| compound | symmetry | functional | result |
|---|---|---|---|
| UW3O12 | #8 | ML-r2SCAN | largest harvesting figure 2.10 GPa |
| Ru6InGa2 | #71 | ML-r2SCAN | permittivity at 633 nm (ε1) -6.5 |
| Pt3Co8Sb | #156 | ML-r2SCAN | density 12.5 g/cm³ |
| SrY2Bi3 | #164 | ML-r2SCAN+rVV10 | unscreened plasma energy of free electrons 2.80 eV |